# Neural-network predictions for materials that may not exist (not calculations)

ordered Mg0.5Zn0.5S (I-42d, No. 122) by ML-r²SCAN → modulus of hydrostatic compression 68 GPa
CsThReN4 (R3), at 300 K by ML-r²SCAN → tunnelling contribution as a percentage of thermal conductivity 10
C12H32Br2MgN4O6 (P-1, No. 2) by ML-r²SCAN + spin-orbit coupling → spin-splitting strength α in the conduction band 0.000 eV Å
La7YAlCu2 (C2/m, No. 12) by ML-r²SCAN → localised surface plasmon Q factor (−ε_1/ε_2) for 633 nm light 0.5